ML-r2SCAN meta-GGA gives amorphous Sb56Y38Al6 oxynitride with 55% N (remark: a learned potential made the glass) a static relative permittivity of 22.5.
ML-r2SCAN+rVV10 predicts that Ge₂Sb₂Te₅(0001) grown on Ca₃WO₆(101̄) (remark: this method failed a lab check) has an ideal work of separation (W_sep) of 0.39 J m-2.
ML-r2SCAN+rVV10 with HSE06 band edges predicts that gallium-site aluminum in tetragonal ordered In₀.₅Ga₀.₅As in P4̄m2 (remark: further charges may be stable) has a (0/-1) acceptor level above the valence band of 1.27 eV.
ML-r2SCAN+rVV10 with HSE06 band edges predicts that Pd(001) on HfO2(111) (baddeleyite structure) has an n-type Schottky barrier height of 2.40 eV.
ML-r2SCAN with HSE06's shift predicts that amorphous As55Zn31Al14 oxide (remark: a learned potential made the glass; this method failed a lab check) has an estimated optical band gap (Tauc) of 3.96 eV.
an ML model of the study of a defect (r2SCAN, against HSE06's band edges) predicts that titanium-site silicon in tetragonal ordered Ba₀.₈₇₅Sr₀.₁₂₅TiO₃ in I4mm (remark: further charges may be stable) has a defect formation energy at mid-gap under the most favorable growth conditions of 0.95 eV.
ML-PBEsol with spin–orbit coupling gives hexagonal Hf₅Ge₃ in P6₃/mcm an electrical resistivity at 300 K of 43.4 μΩ·cm.
ML-r2SCAN+rVV10 gives orthorhombic TlHg₃N₂F₃ in Pbcm an electron effective mass of 0.39 m₀.
ML-r2SCAN+U predicts that tetragonal SrMn(SeO₄)₂ in I4̄m2 has a hole mass of 8.9 m₀.
ML-r2SCAN+U+rVV10 gives the (010) surface of Sr2TaAlV6O13 in C2/c a specific surface energy of 1.65 J m-2.
ML-r2SCAN meta-GGA predicts that a neutral missing nitrogen atom in monoclinic Ga₇YN₈ in Cm (N-rich chemical potentials) has a formation energy E_f of 2.80 eV.
ML-r2SCAN meta-GGA gives cubic P₄Rh₂Sn in Im3̄m an ω_p of 3.17 eV.